Estimates, from a fitted model

# ML-estimated average atomic volume [Å³]
Ho<sub>2</sub>Cd<sub>2</sub>SiO<sub>7</sub> 12.80
LuIO3 15.68
K<sub>5</sub>Ti<sub>12</sub>TlO<sub>28</sub> 13.01
BaCaVP2O8.42S0.58 13.86
SrCeTe3 35.0
C<sub>4</sub>H<sub>9</sub>IO<sub>3</sub>NF 10.77
Li6C5SeCr3O2 11.64
SrH5C6N2O6 10.66
RbCr<sub>2</sub>ScH<sub>4</sub>O<sub>10</sub> 12.76
BaMn<sub>2</sub>Si<sub>4</sub>Ni<sub>2</sub>O<sub>14</sub> 11.57
chalcopyrite magnesium germanium phosphide 21.9
NdRbPd (P-62m) 36.0
Cu<sub>2</sub>Se<sub>5</sub> (P2<sub>1</sub>2<sub>1</sub>2<sub>1</sub>, No. 19) 21.6
K3AlMo4O15 16.30
Mg<sub>0.98</sub>Sc<sub>0.02</sub>O 9.31
Zr2SnIr 20.0
ZrTe4Cl6 30.7
Hf<sub>5</sub>In<sub>4</sub>Co<sub>2</sub> 19.46
Ir<sub>0.9</sub>Pd<sub>0.1</sub>Ru<sub>3</sub> 13.71
ClCu(WO<sub>4</sub>)<sub>2</sub> 14.44
Zn2Te2N7 16.87
H5B5ClBrN 13.13
Na<sub>8</sub>Tl<sub>10</sub>Au 27.9